Estimates, from a fitted model

For each compound: ML-estimated highest Raman-active frequency [cm⁻¹]; ML-estimated shear modulus [GPa]; ML-estimated formation enthalpy [eV/atom]; ML-estimated bulk modulus K [GPa]; ML-estimated melting point [K]
Ag<sub>3</sub>TeS<sub>3</sub>Cl | 372, 8.7, -0.23, 33, 740
Si<sub>7</sub>Se<sub>12</sub> | 526, 8.8, -0.56, 16, 836
tungsten nitride W<sub>12</sub>N | 434, 147, -0.03, 330, 3011
GeNiSeO<sub>6</sub> | 799, 72, -1.27, 140, 1255
calcium iron chloride CaFeCl<sub>5</sub> | 362, 9.5, -1.73, 18, 684
Li<sub>1.98</sub>H<sub>6</sub>PtS<sub>0.02</sub> (Fm-3m, no. 225) | 2165, 22.9, -0.33, 34, 724
copper iron selenide Cu<sub>0.4</sub>Fe<sub>0.6</sub>Se | 272, 18.6, -0.37, 41, 1084
V<sub>2</sub>HFeS<sub>2</sub>O<sub>11</sub> | 1806, 34.4, -1.82, 53, 979
Mn<sub>1.7</sub>Ni<sub>0.3</sub>P<sub>2</sub>S<sub>6</sub> | 603, 18.7, -0.66, 32, 1109
lithium manganese gallium fluoride Li<sub>2</sub>Mn<sub>3</sub>GaF<sub>8</sub> | 575, 31.3, -2.85, 73, 1074
Zn<sub>2</sub>GaSi<sub>3</sub>SbN<sub>8</sub> | 987, 88, -0.74, 160, 1680
LuGeO<sub>3</sub> | 777, 60, -2.92, 140, 2077
Na<sub>4</sub>CaS<sub>3</sub>O<sub>12</sub> | 1204, 21.9, -2.17, 42, 1043
rubidium niobium selenide Rb<sub>3</sub>NbSe<sub>4</sub> | 305, 6.7, -1.26, 16, 1085
Ba<sub>2</sub>CuSeO<sub>6</sub> | 814, 35.0, -2.00, 75, 1425
dysprosium hydride DyH<sub>3</sub> | 1501, 55, -0.63, 90, 1400
niobium molybdenum nitride Nb<sub>2</sub>Mo<sub>2</sub>N<sub>3</sub> | 639, 178, -0.86, 320, 2293
Cs<sub>2</sub>LiMn(WN)<sub>6</sub> | 769, 56, -0.46, 110, 1760
Rb<sub>2</sub>KMnC<sub>6</sub>Br<sub>6</sub> | 1244, 6.7, -0.62, 15, 704
AlGeTe | 402, 19.8, -0.43, 31, 1163
scandium germanide ScGe<sub>3</sub> | 257, 52, -0.48, 90, 1176
RbGe<sub>3</sub>PO<sub>9</sub> | 1139, 42.5, -2.16, 80, 1366
magnesium cobalt molybdenum oxide MgCo<sub>2</sub>MoO<sub>6</sub> | 788, 57, -1.97, 140, 1520
Cs2PdI4 (P4/mmm, No. 123) | 192, 4.38, -1.14, 9, 708